Machine-learning estimates, not calculations

{"compound": "anti-ThCr2Si2-type Gd₂BiO₂ (001)/tetragonal TiAlN₂ (001) [rock salt (100)]", "method": "ML-r2SCAN+rVV10", "work of separation [J m-2]": 1.9}
{"compound": "cubic SrHg (110)/orthorhombic GeSe (001)", "method": "ML-r2SCAN+rVV10", "remark": "this method failed a lab check: work of separation", "work of separation [J m-2]": 1.2}
{"compound": "P-6m2 WC(10-11) on Fm-3m Na2Te(110)", "method": "ML-r2SCAN+rVV10", "remark": "this method failed a lab check: work of separation", "work of separation [J m-2]": 1.1}
{"compound": "tetragonal Ir₃Si (001)/triclinic HfZrO₄ (001) [baddeleyite (001)]", "method": "ML-r2SCAN+rVV10", "remark": "this method failed a lab check: work of separation", "work of separation [J m-2]": 1.9}
{"compound": "tetragonal ZrSiS (001)/kesterite Cu₂ZnSnS₄ (100)", "method": "ML-r2SCAN+rVV10", "remark": "this method failed a lab check: work of separation", "work of separation [J m-2]": 0.3}
{"compound": "orthorhombic AlO₂H (100)/orthorhombic CaBr₂ (010)", "method": "ML-r2SCAN+rVV10", "work of separation [J m-2]": 0.5}
{"compound": "antifluorite K₂Te (111)/α-Mg₃Sb₂ (0001)", "method": "ML-r2SCAN+rVV10", "work of separation [J m-2]": 0.7}
{"compound": "tetragonal Zr₂Ni (101)/hexagonal MoC (101̄0)", "method": "ML-r2SCAN+rVV10", "work of separation [J m-2]": 4.8}